Estimates, from a fitted model

For each compound: ML-estimated enthalpy of formation from the elements [eV per atom]; ML-estimated heat conductivity [W/(cm K)]
NbPt5: -0.43 0.222
NdClTe: -2.10 0.0137
TeN2 (Pbca): 0.68 0.080
GeY4Te7: -1.33 0.0083
Ba7Ge13: -0.59 0.067
NaSr2O2 (Pnma, #62): -2.33 0.249
Na2ReBr6: -1.06 0.0073
Sc5Ta3: -0.02 0.110
Gd0.93Y0.07H3: -0.62 0.0429
SiAs2O7: -1.87 0.090
AlH2: 0.00 0.132
Re2As5O4: -0.81 0.0346
Sr2Ce3NbI4O19: -2.18 0.0119
Li3Mg2P3H22: -0.13 0.0245
Tl2V (Immm, #71): 0.17 0.0388
OsF4: -1.68 0.0314
Cs4Mn6Ge3C2O18: -2.02 0.0153
HfAl0.23Ru2.77: -0.41 0.106
TlBaTeF7: -2.70 0.0054
La2Sn2Se7: -1.29 0.0072
caesium tungstate (Cs2WO4): -2.35 0.0113
AuH5O14: -0.17 0.0188
Li2TlIrBr8: -0.92 0.0052
Rh2NbGa: -0.63 0.124
Pr2Eu: -0.06 0.062
sodium tribromide (NaBr3): -0.96 0.0060
BiCr (Fm-3m, #225): 0.05 0.107
NdFCCs2 (P21/m): -1.27 0.0082
Co9.47Mo3.53: -0.04 0.135
Sn7Pd3: -0.44 0.252
Br3Sc: -1.99 0.0170
YCF7: -3.10 0.0223